Surrogate-model predictions for real and hypothetical materials (not first-principles results):

Within ML-HSE06, BaCu2As2Se3S3 (space group P1, no. 1) is found to have a high-frequency dielectric constant ε∞ of 7.23.
TiV (space group P21/c) was studied in ML-PBEsol, where its estimated energy gap equals 0.00 eV.
Li2La4CePuO12 (space group P2_1/c, no. 14) was studied in ML-HSE06, on the structure from r²SCAN, where its high-frequency dielectric constant ε∞ equals 4.36.
Within ML-r2SCAN, VGaGe2 (space group P-1, no. 2) is found to have an enthalpy of formation of -0.07 eV/atom.